Values estimated by a neural network for possibly hypothetical materials (not calculations).

Ag₂CdSnS₄ in P4̄2m, silver–cadmium anti-site defect pair, charge: 0 by ML-r2SCAN => formation energy of a close antisite pair 0.1 eV
BaDy₂S₄ in Pnma, dysprosium–barium anti-site defect pair, charge: 0 by ML-r2SCAN => formation energy of a close antisite pair 2.2 eV
LaPt₅P in P4/mmm, lanthanum–platinum anti-site defect pair, charge: 0 by ML-r2SCAN => formation energy of a close antisite pair 3.8 eV
MgMnAl14 in R-3m, Al and Mg on each other's sites, charge: 0 by ML-r2SCAN => formation energy of a close antisite pair 0.4 eV
ZrRu in Pm3̄m, zirconium–ruthenium anti-site defect pair, charge: 0 by ML-r2SCAN => formation energy of a close antisite pair 4.3 eV
Zr₂MnPAu₄ in C2/m, gold–zirconium anti-site defect pair, charge: 0 by ML-r2SCAN => formation energy of a close antisite pair 1.5 eV
SrTi₅O₁₁ in Pnma, strontium–titanium anti-site defect pair, charge: 0 by ML-r2SCAN => formation energy of a close antisite pair 3.6 eV
FeV₇O₁₉ in P6̄c2, iron–vanadium anti-site defect pair, charge: 0 by ML-r2SCAN => formation energy of a close antisite pair 1.3 eV
Zn₅ZrRh₆ in Cmmm, zinc–zirconium anti-site defect pair, charge: 0 by ML-r2SCAN => formation energy of a close antisite pair 0.2 eV
Ta₇I₄C₄ in Immm, iodine–tantalum anti-site defect pair, charge: 0 by ML-r2SCAN => formation energy of a close antisite pair 5.6 eV
Au₈Zn₅B₄ in Cmmm, gold–zinc anti-site defect pair, charge: 0 by ML-r2SCAN => formation energy of a close antisite pair 0.2 eV
MoSb₂S in P2₁/m, molybdenum–sulfur anti-site defect pair, charge: 0 by ML-r2SCAN => formation energy of a close antisite pair 4.7 eV
LaSb₃S₆ in P2₁/m, antimony–lanthanum anti-site defect pair, charge: 0 by ML-r2SCAN+rVV10 => formation energy of a close antisite pair 0.4 eV
La2MoO5 in Pnma, La and Mo on each other's sites, charge: 0 by ML-r2SCAN => formation energy of a close antisite pair 3.3 eV
Pm3WO6(BO3) in P63, Pm and W on each other's sites, charge: 0 by ML-r2SCAN => formation energy of a close antisite pair 4.8 eV
CaIr₂B₂ in Fddd, boron–iridium anti-site defect pair, charge: 0 by ML-r2SCAN => formation energy of a close antisite pair 3.1 eV